Values estimated by a neural network for possibly hypothetical materials:

| crystal | functional | remark | result |
|---|---|---|---|
| KSmS2(10-14)/BaZnF4(110) heterostructure, coincidence cell 2 | ML-r2SCAN+rVV10 with HSE06 band edges | 4f levels left out | valence band step from BaZnF4 to KSmS2 3.30 eV |
| P213 OsSi(100) on I4/m Ga2Te5(121) | ML-r2SCAN+rVV10 with HSE06 band edges | - | valence band step from Ga2Te5 to OsSi 0.51 eV |
| Ibam Ba2ZnBi2(010) on R-3m NaYS2(10-14) | ML-r2SCAN+rVV10 with HSE06 band edges | - | valence band step from NaYS2 to Ba2ZnBi2 2.77 eV |
| PbF2(111)/SrGeTeO6(0001) heterostructure | ML-r2SCAN+rVV10 with HSE06 band edges | - | valence band step from SrGeTeO6 to PbF2 -0.62 eV |
| AlN(10-10)/rhombohedral LaAlO3(01-12) heterostructure | ML-r2SCAN+rVV10 with HSE06 band edges | - | valence band step from LaAlO3 to AlN 0.36 eV |
| monoclinic HfZrO4(001) [ferroelectric hafnia (100)]/tetragonal ZrO2(101) heterostructure | ML-r2SCAN+rVV10 with HSE06 band edges | - | valence band step from ZrO2 to HfZrO4 0.06 eV |
| YCrO3(100)/MgB4(101) heterostructure | ML-r2SCAN+rVV10 with HSE06 band edges | - | valence band step from MgB4 to YCrO3 -3.17 eV |
| Cmc21 Cs2Se3(110) on Imma Zn2SnO4(001) [spinel (100)], fit 2 | ML-r2SCAN+rVV10 with HSE06 band edges | - | valence band step from Zn2SnO4 to Cs2Se3 1.51 eV |
| Te2SO7(010)/TiO2(100) (P42/mnm) heterostructure, coincidence cell 3 | ML-r2SCAN+rVV10 with HSE06 band edges | - | valence band step from TiO2 to Te2SO7 -1.92 eV |
| CuCl(110)/Ge2Sb2Te5(0001) heterostructure | ML-r2SCAN+rVV10 with HSE06 band edges | - | valence band step from Ge2Sb2Te5 to CuCl -0.62 eV |
| P63/mmc MoTe2(0001) on P63/mmc AgAlO2(11-20) | ML-r2SCAN+rVV10 with HSE06 band edges | - | valence band step from AgAlO2 to MoTe2 0.71 eV |
| Sb2Se3(100)/ZnAl2Se4(100) heterostructure | ML-r2SCAN+rVV10 with HSE06 band edges | - | valence band step from ZnAl2Se4 to Sb2Se3 1.47 eV |
| Al4C3(0001)/CoAl2O4(111) heterostructure | ML-r2SCAN+rVV10 with HSE06 band edges | - | valence band step from CoAl2O4 to Al4C3 1.29 eV |
| CdGeAs2(101)/ZnPdF6(0001) heterostructure | ML-r2SCAN+rVV10 with HSE06 band edges | - | valence band step from ZnPdF6 to CdGeAs2 3.06 eV |
| As2Te3(201)/Na2HgO2(110) heterostructure | ML-r2SCAN+rVV10 with HSE06 band edges | - | valence band step from Na2HgO2 to As2Te3 1.09 eV |
| P-31m CaSb2O6(11-20) on F-43m InP(111)A, fit 2 | ML-r2SCAN+rVV10 with HSE06 band edges | - | valence band step from InP to CaSb2O6 -3.07 eV |